ML estimates:

monoclinic Cu1 K3 Te6 U2 (C2/m) by ML-r²SCAN+rVV10 -> plasma energy 0.55 eV
4H-SiC channel with an a-Ge0.9In0.1O1.95 dielectric by ML-r²SCAN with hybrid band edges (remark: a learned potential made the glass; this method failed a lab check) -> electron injection barrier -0.41 eV
tetragonal K1 Li1 Mg1 S2 (I-4m2), interstitial F atom (F_{i}) by an ML model of the study of a defect (r²SCAN+rVV10, against HSE06's band edges) (remark: further charges may be stable) -> E_f(defect) at EF = (EV + EC)/2 for the most favorable chemical potentials 1.05 eV
Rh(111)/ZnO(10−10) (wurtzite structure) by ML-r²SCAN+rVV10 with HSE06 band edges -> barrier height ΦBn 0.47 eV
crystalline MoTi/a-ZrO2 stack, with 2 interfacial O atoms per nm² by ML-r²SCAN (remark: a learned potential made the glass; this method failed a lab check) -> WF_eff 3.69 eV
In(101)/LiF(001) (rock salt structure) by ML-r²SCAN+rVV10 with HSE06 band edges -> barrier height ΦBn 5.87 eV
28.2Ga2O3-29.5HfO2-21.8ZnO-20.5SiO2 glass (mol%) by ML-r²SCAN+rVV10 (remark: a learned potential made the glass) -> mass per unit volume 5.84 g cm⁻³
FeCo2Ga/Si(100) contact, with interfacial S by ML-r²SCAN -> specific interface energy γi 1.59 J/m2
Fe(110)/MgO(001) (rock salt structure) by ML-r²SCAN+rVV10 (remark: this method failed a lab check) -> work of separation 0.95 J/m2
orthorhombic Cu14 Mg1 Si1(211) surface (Amm2) by ML-r²SCAN -> electron work function 4.45 eV
Pb(111) contact to monolayer Sb2Te3 by ML-r²SCAN+rVV10 with HSE06 band edges (remark: this method failed a lab check) -> barrier height ΦBn -0.25 eV
P63/mmc Mo2GaC(0001) on C2/c YNbO4(010) by ML-r²SCAN+rVV10 with HSE06 band edges (remark: this method failed a lab check) -> barrier height ΦBn 0.85 eV
tetragonal Ir1 Ru1 Y1 Zr1 (P4mm) by ML-r²SCAN -> bulk modulus 159 GPa
84.9SiO2-7.5Al2O3-7.5TiO2 glass (mol%) by ML-HSE (remark: a learned potential made the glass) -> estimated band gap (tail states included) 4.86 eV
NaCl-type HoS(100)/monoclinic AlNbO4(110) stack by ML-r²SCAN+rVV10 (remark: this method failed a lab check) -> work of separation 1.35 J/m2
tetragonal La7 Mg1 Ni2(111) surface (P4/mbm) by ML-r²SCAN -> surface formation energy 0.83 J/m2
amorphous Sn33Se40S27 by ML-r²SCAN+rVV10 (remark: a learned potential made the glass) -> mass per unit volume 4.62 g cm⁻³
F in the Pt matrix (T = 700 K) by ML-r²SCAN -> GB segregation free energy -0.61 eV
Fm-3m Pt(100) on Pmc21 AlInN2(100) [wurtzite (11-20)] by ML-r²SCAN+rVV10 with HSE06 band edges (remark: this method failed a lab check) -> barrier height ΦBn 0.99 eV
rhombohedral C3 Hf3 La2 Si1 (R-3m) by ML-r²SCAN -> shear modulus G 71 GPa
crystalline Ti3YN4 on amorphous ZrO2 by ML-r²SCAN (remark: a learned potential made the glass; this method failed a lab check) -> WF_eff 3.57 eV
Bi3LaO6 (Cmc21), La on Bi's site, in the growth that favours it most by ML-r²SCAN with HSE06 band edges (remark: further charges may be stable) -> formation energy for EF in the middle of the band gap 0.12 eV
triclinic H2 I2 Ni1 (P-1) by ML-r²SCAN+U+rVV10 -> shear modulus G 7.4 GPa
triclinic O8 S2 Sr1 Zn1(010) surface (P-1) by ML-r²SCAN -> ionisation energy 7.86 eV
Ba0.5Pb0.5Hf0.25Ge0.75O3–NaTaO3 heterointerface (substrate: KTaO3(001)) by an ML model of a dielectric-dependent hybrid + spin-orbit coupling (remark: this method failed a lab check) -> conduction band offset ΔEc (positive if lower in Ba0.5Pb0.5Hf0.25Ge0.75O3) 0.22 eV
cubic Al2 Sr1 (Fd-3m) by ML-r²SCAN, quasi-harmonic to first order -> r2SCAN-calculated average linear thermal expansivity at T = 300 K 16.7 10⁻⁶/K
53TiO2-47ZrO2 glass (mol%) by ML-r²SCAN (remark: a learned potential made the glass) -> static k value 27.1
cubic N1 O3 Ta2 (Pn-3m) by ML-GGA-PBEsol -> E_form -2.17 eV/atom
amorphous Ge17Ga21S62 by ML-r²SCAN+rVV10 (remark: a learned potential made the glass) -> E 29.6 GPa
triclinic C12H12O3S (P-1) by ML-HSE -> estimated band gap Eg 4.10 eV
rhombohedral Al1 In3 O6 (R-3), Al self-interstitial (Al_{i}) by ML-HSE (remark: further charges may be stable) -> ε(+1/0) − Ev 3.35 eV
monoclinic Mo2 O9 Sb1 Y1 (C2/c), Zr-for-Y substitution (Zr_{Y}) by ML-HSE (remark: further charges may be stable) -> ε(+1/0) − Ev 3.18 eV